Surrogate-model predictions

formula & symmetry & case & theory & result \\
\hline
cubic In2O3 & - & Zr on In's site next to interstitial Ni & ML-HSE06 & Fermi-level-dependent binding energy at mid-gap -0.83 eV \\
diamond cubic Si & Fd-3m & Ag_Si-Sb_Si complex & ML-predicted HSE06 & charge-conserving binding energy for Ag_Si(-1) + Sb_Si(+1) → Ag_Si–Sb_Si(0) 0.76 eV \\
hexagonal La2O3 & - & Fe_La substitution next to a missing O atom & ML-estimated HSE06 & defect-pair binding energy for Fe_La(-3) + v_O(-2) → Fe_La–v_O(-5) 0.23 eV \\
wurtzite GaN & P63mc & F on N's site next to Hf on Ga's site & ML-predicted HSE06 & complex binding energy with E_F at the valence band's top -1.07 eV \\